Values estimated by a neural network for possibly hypothetical materials (not first-principles results):

[ML-G0W0 with spin-orbit coupling] NaIn(CN₂)₂ (P1): estimated VBM–CBM gap = 4.70 eV